Machine-learning estimates, not calculations

We ran ML-predicted r²SCAN+rVV10 on cubic TmAu(110) on tetragonal CuInS2(101) (remark: this method failed a lab check: work of separation) and found that its work of separation is 2 J/m². We ran ML-predicted r²SCAN+rVV10 on cubic Ni(110) on tetragonal BiOI(001) (remark: this method failed a lab check: work of separation) and found that its work of separation is 0.9 J/m². When K(110) on an α-cristobalite-structured SiO2(101) substrate is calculated with ML-predicted r²SCAN+rVV10 (remark: this method failed a lab check: a work of adhesion's change between two substrates), the work of separation is 0.4 J/m². When P42/mnm MoO2(101) on P6422 TaSi2(0001) is calculated with ML-predicted r²SCAN+rVV10, the work of separation is 2.8 J/m².